Fr5Ba4Sn4O16 [Cmmm] by ML-r2SCAN+rVV10 → net moment 0.031 μB/atom
O6 Sr1 W2 [Cmcm] by ML-hybrid DFT (HSE06) → net moment 0.000 μB/atom